Output of a DFT surrogate for real and hypothetical materials (not calculations)

We ran ML-DFT-r2SCAN on Mo8P5 on Si(001), with segregated B and found that its specific interfacial energy is 1.3 J/m2.

When O-terminated diamond(110) covered by PtIn2 is calculated with ML-DFT-r2SCAN, the specific interfacial energy is 1.8 J/m2.

When Zr5Pb3 on diamond(110) is calculated with ML-DFT-r2SCAN, the specific interfacial energy is 3.1 J/m2.

We ran ML-DFT-r2SCAN on AlGaSb2(001) covered by Fe and found that its specific interfacial energy is 3.3 J/m2.